Surrogate-model predictions

When Mo<sub>2</sub>GaC (0001) [P6<sub>3</sub>/mmc]/HfTe<sub>5</sub> (021) [Cmcm] is calculated with ML-predicted r2SCAN+rVV10, the work of separation is 2.35 J/m².
We ran ML-predicted r2SCAN+rVV10 on I4/mmm Bi2O2Se(101) on Pnnm Bi2O2S(110) and found that its work of separation is 1.26 J/m².
When V (111) [Im-3m]/Ni<sub>3</sub>P (110) [I-4] is calculated with ML-predicted r2SCAN+rVV10, the work of separation is 4.28 J/m².
We ran ML-predicted r2SCAN+rVV10 on NaInSe<sub>2</sub> (10-11) [R-3m]/Ac<sub>2</sub>O<sub>3</sub> (01-11) [P-3m1] and found that its work of separation is 1.07 J/m².
When LaPt<sub>2</sub> (100) [Fd-3m]/Mo<sub>2</sub>B (001) [I4/mcm] is calculated with ML-predicted r2SCAN+rVV10, the work of separation is 3.71 J/m².
When HfMo<sub>2</sub> (110) [Fd-3m]/Cr<sub>2</sub>O<sub>3</sub> (01-12) [R-3c] is calculated with ML-predicted r2SCAN+rVV10 (remark: this method failed a lab check: work of separation), the work of separation is 3.34 J/m².
We ran ML-predicted r2SCAN+rVV10 on CrO<sub>2</sub> (101) [P4<sub>2</sub>/mnm]/ZnSnP<sub>2</sub> (101) [I-42d] (remark: this method failed a lab check: work of separation) and found that its work of separation is 1.12 J/m².
When Ca(001) on WSi2(101) (molybdenum disilicide structure) is calculated with ML-predicted r2SCAN+rVV10 (remark: this method has passed no lab check, and failed one on pairs that react), the work of separation is 2.32 J/m².